Calculated results with some random noise added

approximate HSE06 gives interstitial H next to interstitial H in HfSiO4 (I41/amd) an association energy (positive = bound) for (H_i–H_i) (q = -2) formed from H_i (q = -1) + H_i (q = -1) of 0.06 eV.

approximate HSE06 gives an indium–hydrogen defect pair (In_Si–H_i) in diamond cubic Si (Fd-3m, no. 227) an association energy (positive = bound) for (In_Si–H_i) (q = 0) formed from In_Si (q = -1) + H_i (q = +1) of 1.09 eV.

approximate r2SCAN predicts that carbon hopping between interstitial positions in titanium silicide TiSi2 (Fddd, no. 70) (C54) has a barrier to migration in the [1 0 0] direction of 0.82 eV.

approximate HSE06 gives an aluminum–vacancy defect pair (AlZn–VSe) in cubic ZnSe an association energy (positive = bound) for (Al_Zn–Vac_Se) (q = +3) formed from Al_Zn (q = +1) + Vac_Se (q = +2) of -1.62 eV.

approximate HSE06 gives a phosphorus–vacancy defect pair (PSi–VSi) in zircon (ZrSiO4) (remark: the host may rearrange around P_Si–v_Si(+2); P_Si–v_Si can rearrange into a lower defect; a lower state of P_Si–v_Si(+2) may be missing; v_Si(0) can rearrange into a lower defect; the host may rearrange around v_Si(0); v_Si can rearrange into a lower defect) an association energy (positive = bound) for (P_Si–Vac_Si) (q = +2) formed from P_Si (q = +1) + Vac_Si (q = 0) + h⁺ of 1.08 eV.

approximate r2SCAN gives In migration by the interstitial mechanism in WS2 (P63/mmc) (bulk 2H, charge +1) (remark: r2SCAN's barrier changed by -0.28 eV from the smaller supercell to the larger, so it may not be converged in the cell's size) a barrier to migration along the (0 0 1) plane of 1.3 eV.

approximate r2SCAN predicts that migration of the As_N–Vac_N pair in aluminum nitride AlN (P6_3mc, no. 186) (wurtzite, q=+1) has a barrier to migration along the (0 0 1) plane of 4.62 eV.

approximate HSE06 predicts that Mg on Ga's site next to S on N's site in wurtzite GaN (P63mc) has an association energy (positive = bound) for (Mg_Ga–S_N) (q = 0) formed from Mg_Ga (q = -1) + S_N (q = +1) of 0.73 eV.

approximate HSE06 predicts that a fluorine–tungsten defect pair (FO–WHf) in ordered Hf0.5Zr0.5O2 (Pc, no. 7) (atomically ordered alloy) has an association energy (positive = bound) for (F_O–W_Hf) (q = +3) formed from F_O (q = +1) + W_Hf (q = +2) of -0.71 eV.

approximate HSE06 gives a nitrogen–vacancy defect pair (NS–VMo) in molybdenite (MoS2) (P6_3/mmc, no. 194) (remark: the host may rearrange around N_S–v_Mo(-2); N_S–v_Mo can rearrange into a lower defect) an association energy (positive = bound) for (N_S–Vac_Mo) (q = -2) formed from N_S (q = -1) + Vac_Mo (q = -1) of -0.12 eV.

approximate HSE06 gives a carbon–zinc defect pair (CO–ZnIn) in bixbyite In2O3 (remark: C_O–Zn_In(+5) may not be converged; C_O(+6) may not be converged) an association energy (positive = bound) for E_F = E_v + E_g/2 of 3.98 eV.

approximate r2SCAN gives Co migration by the interstitial mechanism in BN (F-43m) (zinc-blende, charge +1, unpaired electrons: 2) a three-dimensional migration energy of 1.29 eV.

approximate HSE06 predicts that a lanthanum–vacancy defect pair (LaAl–VAl) in corundum (Al2O3) (remark: La_Al–v_Al(0) can rearrange into a lower defect; the host may rearrange around La_Al–v_Al(0); La_Al–v_Al can rearrange into a lower defect) has a (-/0) CTL above the VBM of 2.13 eV.

approximate HSE06 gives a magnesium–tantalum defect pair (MgHf–TaHf) in polar orthorhombic HfO2 (Pca2_1, no. 29) (remark: some electrons of Mg_Hf–Ta_Hf(-6) may be the host's own; Mg_Hf–Ta_Hf(-6) may not be converged; some electrons of Ta_Hf(-4) may be the host's own) an association energy (positive = bound) for (Mg_Hf–Ta_Hf) (q = -6) formed from Mg_Hf (q = -2) + Ta_Hf (q = -4) of -0.74 eV.

approximate HSE06 gives migration of the C_O–Vac_O pair in beryllium oxide BeO (P6_3mc, no. 186) (wurtzite, q=0) a barrier to migration along the (0 0 1) plane of 2.58 eV.

approximate HSE06 gives a vacancy–hydrogen defect pair (Vac_O–H_i) in argutite (GeO2) (remark: the atom fills the vacancy) a (+/3+) CTL above the VBM of 2.03 eV.